Neural-network predictions for real and hypothetical materials (not first-principles results).

| compound | functional | remark | Young's modulus E [GPa] |
|---|---|---|---|
| amorphous Si20Sb25Te43S12 | ML-r2SCAN+rVV10 | a learned potential made the glass | 18.9 |
| amorphous Zn69Ge16Sc10Ni5 oxide | ML-r2SCAN+rVV10 | a learned potential made the glass | 92 |
| amorphous Ti60Si29Fe11 | ML-r²SCAN | a learned potential made the glass; the modulus is about 15% above a fully relaxed glass's | 143 |
| amorphous As2Sb43Se55 | ML-r2SCAN+rVV10 | a learned potential made the glass | 19.7 |
| amorphous (HfO2)0.942(Ta2O5)0.032(B2O3)0.026 | ML-r2SCAN+rVV10 | a learned potential made the glass | 145 |
| amorphous Ta57B25P18 oxide | ML-r2SCAN+rVV10 | a learned potential made the glass | 72 |
| amorphous (B2O3)0.299(ZrO2)0.364(MgO)0.338 | ML-r2SCAN+rVV10 | a learned potential made the glass | 96 |
| amorphous (SiO2)0.889(Al2O3)0.061(P2O5)0.05 | ML-r2SCAN+rVV10 | a learned potential made the glass | 68 |
| amorphous Si46Zr44Nb10 oxide | ML-r2SCAN+rVV10 | a learned potential made the glass | 85 |
| amorphous Ti44Cu16Si40 | ML-r²SCAN | a learned potential made the glass; the modulus is about 15% above a fully relaxed glass's | 146 |
| amorphous Ta25B70H5 (1.824 g/cc) | ML-r2SCAN+rVV10 | a learned potential made the glass | 211 |
| amorphous Nb61Pb28Ti11 oxide | ML-r2SCAN+rVV10 | a learned potential made the glass | 55 |
| amorphous B80C20 (at.%, 1.886 g/cc) | ML-r2SCAN+rVV10 | a learned potential made the glass | 212 |
| amorphous (In2O3)0.318(SnO2)0.5(SiO2)0.149(Ga2O3)0.034 | ML-r2SCAN+rVV10 | a learned potential made the glass | 110 |
| amorphous Ge70Se10S20 (at.%) | ML-r2SCAN+rVV10 | a learned potential made the glass | 57 |
| amorphous B36Ta33Zn31 oxide | ML-r2SCAN+rVV10 | a learned potential made the glass | 76 |
| amorphous (La2O3)0.717(Nb2O5)0.17(ZrO2)0.113 | ML-r2SCAN+rVV10 | a learned potential made the glass | 83 |
| amorphous (HfO2)0.762(Nb2O5)0.19(WO3)0.048 | ML-r2SCAN+rVV10 | a learned potential made the glass | 114 |
| amorphous Ti0.49Al0.29Hf0.22O1.443N0.275 | ML-r2SCAN+rVV10 | a learned potential made the glass | 151 |
| amorphous Si0.84Y0.16O0.824N0.731 | ML-r2SCAN+rVV10 | a learned potential made the glass | 142 |
| amorphous Ge34Te36S30 | ML-r2SCAN+rVV10 | a learned potential made the glass | 21.3 |
| amorphous Al57B28La15 oxide | ML-r2SCAN+rVV10 | a learned potential made the glass | 99 |
| amorphous Bi26C63H11 (1.886 g/cc) | ML-r2SCAN+rVV10 | a learned potential made the glass | 70 |
| amorphous (CaO)0.708(GeO2)0.135(SiO2)0.115(Y2O3)0.042 | ML-r2SCAN+rVV10 | a learned potential made the glass | 76 |